orthorhombic Au2 In6 Sc6 Y1 in Pbam by ML-r2SCAN → bulk modulus 78 GPa
TiMo2N2 in R-3m by ML-PBEsol → bulk modulus 320 GPa
C4H14Cl2N2OV in C2/c by ML-r²SCAN+rVV10 → bulk modulus 15 GPa
LiTa2O4N in Cmcm by ML-r2SCAN → bulk modulus 148 GPa
orthorhombic Al2 C2 Mg1 in Pnnm by ML-r²SCAN+rVV10 → bulk modulus 146 GPa
hexagonal Ba1 Ga6 Pt4 in P-6m2 by ML-r2SCAN → bulk modulus 123 GPa
rhombohedral Ge13 N28 W7 Zr1 in R3 by ML-r2SCAN → bulk modulus 93 GPa
trigonal Ca2 Na10 Se4 Te3 in P-3m1 by ML-r²SCAN+rVV10 → bulk modulus 30 GPa
cubic Al1 Au3 Hf1 in Pm-3m by ML-r2SCAN → bulk modulus 151 GPa
monoclinic Sb2 Sc5 Sn2 in P2 by ML-r²SCAN+rVV10 → bulk modulus 74 GPa
cubic Mn1 Sb1 Ti6 in Pm-3 by ML-r2SCAN → bulk modulus 105 GPa
trigonal Al3 Pd3 Zn3 Zr1 in P3m1 by ML-r2SCAN → bulk modulus 130 GPa
Sr2Al2ZnSiGeO10 in C2/c by ML-r2SCAN → bulk modulus 101 GPa
Th3OsSe2 in C2/m by ML-r2SCAN → bulk modulus 86 GPa
orthorhombic Hg1 Na2 Sb2 Zn1 in Pna21 by ML-r2SCAN → bulk modulus 35 GPa
orthorhombic Cu1 Fe2 S2 Se2 Tl1 in Ccc2 by ML-r2SCAN → bulk modulus 27 GPa